Estimates, from a fitted model

Columns: ML-estimated forbidden gap [electronvolts]; ML-estimated formation energy [eV per atom]; ML-estimated Debye temperature [kelvin]
Ge(AsS3)2, 2.45 -0.23 210
RhTiAsO6, 1.93 -1.93 579
Sm2Ni0.05Cu0.95O4, 1.73 -2.97 389
Zr0.6Ti0.4SnSe3, 0.79 -1.00 196
BiTeBr0.95F0.05, 0.58 -0.47 134
BeGeP2, 1.83 -0.36 554
Ba2GdAlTe5, 1.52 -1.53 171
Zn6Si5.92Hf0.08F24H12, 7.61 -2.09 264
Na2MnP1.94As0.06Se6, 2.05 -0.67 178
Al3Ag3Bi4Te6Se6, 0.69 -0.41 159
V2NiPbO8, 1.63 -1.84 379
CoP4, 0.25 -0.41 628
AlAgCl4, 4.93 -1.46 151
Ba3Tb2As4Se16, 1.57 -1.06 184
TlCr(PO4)2, 2.44 -2.18 379
CsGeSbO4.8H0.2, 4.03 -1.90 347
Ca3Ge(SbS4)2, 1.99 -1.21 264
KZn2B3O7, 4.25 -2.41 397
KVNiO4, 2.08 -2.11 403
BaGd2Se1.6S2.4, 2.68 -2.37 242
Ba3Ge(SbS4)2, 1.96 -1.29 215
Sr3YNb3O12, 4.20 -3.30 453
Si0.98Pb0.02O2, 7.22 -3.09 543
FI2, 1.63 -0.62 122